Machine-learning estimates, not calculations

With surrogate r2SCAN+rVV10, we obtain for orthorhombic HfSi (210)/cubic Rb2TeCl6 (100) (remark: this method failed a lab check: work of separation) an ideal work of separation (W_sep) of 0.4 J/m².
Calculations on orthorhombic Y3Ge4 (001)/monoclinic ZrSe3 (001) with surrogate r2SCAN+rVV10 (remark: this method failed a lab check: work of separation) yield an ideal work of separation (W_sep) of 1.2 J/m².
With surrogate r2SCAN+rVV10, we obtain for rutile IrO2 (100)/cubic LaP (100) (remark: this method failed a lab check: work of separation) an ideal work of separation (W_sep) of 2.2 J/m².
With surrogate r2SCAN+rVV10, we obtain for cubic RhSi (110)/kagome CoSn (0001) an ideal work of separation (W_sep) of 3.6 J/m².
Calculations on P6/mmm TaB2(10-11) on F-43m CuI(110) with surrogate r2SCAN+rVV10 (remark: this method failed a lab check: work of separation) yield an ideal work of separation (W_sep) of 1 J/m².
Calculations on Ni(001) on Al-ended AlB2(0001) (aluminium diboride structure) with surrogate r2SCAN+rVV10 (remark: this method has passed no lab check, and failed one on pairs that react) yield a separation work of 5.2 J/m².
With surrogate r2SCAN+rVV10, we obtain for cubic AlAs (110)/orthorhombic Pb3O4 (100) an ideal work of separation (W_sep) of 1.6 J/m².
Calculations on tetragonal CuAl2 (110)/trigonal MgO2H2 (0001) with surrogate r2SCAN+rVV10 (remark: this method failed a lab check: work of separation) yield an ideal work of separation (W_sep) of 0.8 J/m².